Estimates for ideal, clean interfaces

VIr3(110) on Mo3Ge(100) by ML-predicted r2SCAN+rVV10 => interface separation energy 5.5 J/m²
CaCrO4(110) on MgSiN2(100) by ML-predicted r2SCAN+rVV10 => interface separation energy 1.19 J/m²